YbHBr [Imm2] was studied in ML-GW (G0W0@r²SCAN), where its estimated band-gap energy (incl. SOC) equals 1.10 eV.
Mo2NiNb4Ca6 [R-3m] was studied in ML-r²SCAN, where its V/N equals 26.5 Å^3/atom.
Within ML-r²SCAN, the TaIn2LaO7(011) surface [Cmcm] is found to have a position of filled surface states above the valence band edge of 0.339 eV.
C20H24N8O6Se6 [R-3] was studied in ML-r²SCAN+rVV10, where its energy separation between the two highest valence bands equals 0.008 eV.